# Surrogate-model predictions for known or invented materials (not simulated directly)

Q: What does ML-r²SCAN give for Ru₂Ga (No. 62)?
A: The bulk modulus B0 is 248 GPa.

Q: What does an ML model of the study of a defect (r2SCAN, against HSE06's band edges, with one trapped carrier's self-interaction removed) give for carbon in an interstitial position (Cᵢ) in Ba₂AlTaO₆ (No. 164) (remark: further charges may be stable)?
A: The defect formation energy (DFE) with EF at the center of the band gap, under defect-favoring growth conditions is 4.79 eV.

Task: estimate the ML-r2SCAN+rVV10 with HSE06 band edges result for Na (110)/MgF₂ (100).
Answer: Schottky barrier to the conduction band 1.20 eV

Q: What does ML-r2SCAN+rVV10 give for the (010) face of Cs₃Cu₂Cl₇ (No. 68) (from the bulk band edges)?
A: The E_vac − E_VBM is 4.95 eV.

Task: estimate the ML-r²SCAN result for Pd₁₂AuGa₃ (No. 47).
Answer: estimated band gap 0.00 eV

Q: What does ML-r2SCAN+rVV10 give for Se7H8BClO3 (P-1)?
A: The hole effective mass mp* is 2.80 m_e.

Task: estimate the ML-r²SCAN result for Sc₃InO₆ (No. 146) (remark: without LO-TO splitting).
Answer: highest-frequency Γ mode without LO–TO splitting 643 cm⁻¹

Q: What does ML-r2SCAN+rVV10 with HSE06 band edges give for a cubic YSe (100)/cubic Rb₂S (110) Schottky contact, fit 2 (remark: this method failed a lab check)?
A: The Schottky barrier to the conduction band is 0.15 eV.